Machine-learning estimates, not calculations

rhombohedral LaAlO3, Ga on Al's site next to Zn on Al's site by surrogate HSE06 -> binding energy of the 0 complex 0.06 eV
alpha-Al2O3, Be_Al substitutional defect and a single Be atom replacing Al side by side by ML-HSE06 -> energy lowering upon pairing, Be_Al(+1) + Be_Al(+1) → Be_Al–Be_Al(+2) 0.71 eV